Compound  Symmetry  System  Functional  Remark  Result
Tl2InSbSe4  R-3m  (0001) surface  ML-RPBE  -  H adsorption energy (RPBE) 0.96 eV
trigonal Zn2AsBi4  P3_212  -  ML-r²SCAN+rVV10  -  predicted band gap Eg 0.00 eV
trigonal SnGe2S3  P-3m1  -  ML-DFT (r2SCAN)  -  modulus of elasticity in shear 26.6 GPa
triclinic Ba2Zn6SiSn3  P1  -  ML-DFT (r2SCAN)  -  Drude plasma frequency 2.38 eV
Mo3Si/O-terminated diamond(100) metal-semiconductor junction  -  -  ML-DFT (r2SCAN)  -  γ_int -1.48 J m⁻²
Pt(111) on top of rutile-type SnO2(100)  -  -  ML-r²SCAN+rVV10 with HSE06 band edges  -  φBn 0.27 eV
a-Te58Se35Ge7  -  -  ML-r²SCAN+rVV10  a learned potential made the glass  energy of formation from the elements 0.05 eV/atom
monoclinic AgSnO(PO4)  C2/c  point defect Sn(P)  ML-r²SCAN with HSE06 band edges  further charges may be stable  (0/−1) CTL above the VBM 1.42 eV